Ti5Se4 (110) [I4/m] grown on Ti3AlC (100) [Pm-3m]
functional: ML-r²SCAN+rVV10
remark: this method failed a lab check
work of separation: 1.92 J/m²